Estimated by a model fitted to DFT

ML-estimated r2SCAN+rVV10 gives P63/mmc ZrNi3(10-10) on Fm-3m TiC(100) a work of separation (WoS) of 3.2 J/m2.
ML-estimated r2SCAN+rVV10 gives Pm-3m TbMg(100) on C2/m Gd3BiO3(100) (remark: this method failed a lab check: work of separation) a work of separation (WoS) of 2 J/m2.